Mg3Ni4Ga4 (Immm)
functional: ML-r2SCAN
plasma frequency: 4.7 eV

MoSi62As (R3m), (10-17) surface plane
functional: ML-r2SCAN
workfunction: 4.7 eV